Calculated results with some random noise added

Q: What does approximate HSE give for a substitutional N impurity at the O site paired with a substitutional Ta impurity at the Hf site in ferroelectric orthorhombic hafnium(IV) oxide?
A: The transition level (4+/3+) above Ev is 1.74 eV.